Properties predicted by machine learning for materials that may not exist

[ML-r²SCAN] Sr8Nb8Cl7F49 (Pa-3): static permittivity = 9
[ML-r²SCAN+U+rVV10 and HSE06] Ni(NH3)2Br2 (C2/m): static permittivity = 5.4
[ML-r²SCAN] ZnTm3GeN5 (P2221): static permittivity = 23
[ML-r²SCAN0] Cs4AmNbPdO8 (I4/mcm): static permittivity = 15
[ML-r²SCAN+U+rVV10 and HSE06] FrNaN4F8 (P212121): static permittivity = 4.9
[ML-r²SCAN and r²SCAN+rVV10] barium calcium selenide BaCa2Se3 (P-3m1): static permittivity = 12
[ML-r²SCAN and r²SCAN+rVV10] Ca3La6Ge2PbAu2Se18 (P1): static permittivity = 20
[ML-r²SCAN] Sc2Al5In3O15 (P21/c): static permittivity = 12